# Predictions of a model fitted to DFT (not first-principles results)

- MgCd2ZnS4 (Pc): ML-DFT-r2SCAN r2SCAN-calculated ε_inf 4.92
- RbNaTa2O6 (P4/mmm): ML-DFT-r2SCAN (remark: without LO-TO splitting) ω_max(Γ) 814 cm-1
- VLuTeO₆ (P3̄1c): ML-r²SCAN+U valence-band hole effective mass 4.2 m0
- Pnma Co2Si(101) on C2/c SnNb2O6(100): ML-r²SCAN+rVV10 with HSE06 band edges (remark: this method failed a lab check) electron barrier height 0.81 eV